These calculated values have been blurred a little, so none is exact

ferroelectric orthorhombic HfO2, one N atom in place of a host O atom immediately neighbouring H at an interstitial site
functional: approximate HSE06
+4/+2 level, VBM-referenced: 0.97 eV

α-quartz SiO2, Li_i interstitial beside zirconium on the silicon site
functional: approximate HSE06
remark: the host may rearrange around Zr_Si–Li_i(-1)
location of ε(0/-1) above the valence band edge: 6.38 eV

c-Si, interstitial C
functional: approximate HSE06
transition level above valence band (+1/0): 0.58 eV

HfZrO4 (Pc), one Ta atom in place of a host Hf atom next to one O atom in an interstitial position, an ordered alloy
functional: approximate HSE06
transition level above valence band (+1/-1): 1.67 eV

α-Ge, complex of the N_Ge substitutional defect and the Sn-on-Ge substitution at nearest-neighbour separation
functional: approximate HSE06
transition level above valence band (+1/0): 0.51 eV

β-Ga2O3, Ge_Ga-S_O complex
functional: approximate HSE06
thermodynamic charge transition level (+3/+1) from the valence band: 0.89 eV